Estimates for ideal, clean interfaces

Calculations on tetragonal Mo$_{5}$Ge$_{3}$(110)/hexagonal Cr$_{2}$AlC(0001) with ML-r2SCAN+rVV10 yield an ideal work of separation (W$_{sep}$) of 4.9 J m-2.